- Sn24Ga7WTe32 [R3m]: ML-HSE06 hybrid DFT estimated VBM–CBM gap 0.28 eV